| compound | space group | case | method | remark | result |
|---|---|---|---|---|---|
| Al8ScHo3 | P-31m | - | ML-r2SCAN, quasi-harmonic to first order | - | αV/3 at 300 K (r2SCAN) 11.5 ×10⁻⁶ K⁻¹ |
| (041) Ag4LiSb surface | Cmmm | - | ML-DFT (r2SCAN) | - | E_vac − EF 4.07 eV |
| Pm-3n V3Sb(110) on Pmn21 Cu2HgSiS4(110) | - | - | ML-r2SCAN+rVV10 | this method failed a lab check | work of interfacial separation 3.45 J m-2 |
| ZrSiSe/ML HfS2 | - | - | ML-r2SCAN+rVV10 with HSE06 band edges | this method failed a lab check | ΦBn 0.29 eV |
| RbH2PO4 (RDP) | Fdd2 | (311) face, from the bulk band edges | ML-DFT (r2SCAN) | - | ionization potential (IP) 7.23 eV |
| BiY4SbS9 | Aea2 | - | ML-DFT (r2SCAN) | - | estimated VBM–CBM gap 2.13 eV |
| PdCe2P2 | P63/mmc | - | ML-DFT (r2SCAN) | - | estimated VBM–CBM gap 0.00 eV |
| (021) Os2IrMoBe surface | Cm | - | ML-DFT (r2SCAN) | - | surface energy per unit area 3.16 J m-2 |
| Ag5O6 | C2/m | - | ML-r2SCAN+U+rVV10 | - | estimated VBM–CBM gap 0.00 eV |
| Mn23Se6 | Fm-3m | neutral Mn-site vacancy (VMn), Mn-rich | ML-DFT (r2SCAN) | - | defect formation energy 0.09 eV |
| Nd2B2C2TeSe | Aea2 | - | ML-hybrid DFT (HSE06) | 4f levels left out | estimated VBM–CBM gap 0.19 eV |
| Pb3Ti on amorphous HfO2 with 4.5 O/nm² between them | - | - | ML-DFT (r2SCAN) | a learned potential made the glass; this method failed a lab check | effective metal work function 4.17 eV |
| Al53Ni30W17 glass | - | - | ML-DFT (r2SCAN) | a learned potential made the glass | energy of formation from the elements -0.19 eV/atom |
| Ga4AuRhY2 | Amm2 | - | ML-DFT (r2SCAN) | - | plasma frequency ωp 3.93 eV |
| TaMoN on AlN(0001) | - | - | ML-r2SCAN with HSE06 band edges | this method failed a lab check | ΦBn 2.77 eV |
| PrOI | P4/nmm | interstitial I | ML-hybrid DFT (HSE06) | further charges may be stable; 4f levels left out | (+/0) CTL above the VBM 1.84 eV |
| Cu (copper) | - | dilute V solute | ML-DFT (r2SCAN) | - | solution enthalpy referenced to the pure solute element 0.81 eV |
| (001) ordered Rb0.5Na0.5AlSn surface | Pmma | - | ML-DFT (r2SCAN) | - | E_vac − EF 1.58 eV |
| hexagonal ZnS(0001)A/hexagonal InN(0001)A interface | - | - | ML-r2SCAN+rVV10 | this method failed a lab check | work of interfacial separation 2.47 J m-2 |
| Ba2SiO4 (barium orthosilicate) | Pbam | - | ML-hybrid DFT (HSE06) | - | estimated VBM–CBM gap 4.20 eV |
| ordered Bi2Te0.5S2.5 | C2/m | S self-interstitial (S_i), in the growth that favours it most | ML-r2SCAN with HSE06 band edges | further charges may be stable | formation energy for EF in the middle of the band gap 0.78 eV |
| ordered Ba2.5Ca2.5Ge2N6 | P1 | - | ML-r2SCAN+rVV10 | - | estimated VBM–CBM gap 2.24 eV |
| amorphous Zn67C9H24 (mass density 2.103 g cm⁻³) | - | - | ML-r2SCAN+rVV10 | a learned potential made the glass | energy of formation from the elements 0.22 eV/atom |
| ordered Hf0.25Ti0.75Si0.25Sn0.75O4 | F-43m | O-site vacancy (VO) | ML-r2SCAN with HSE06 band edges | further charges may be stable | (+/0) CTL above the VBM 3.26 eV |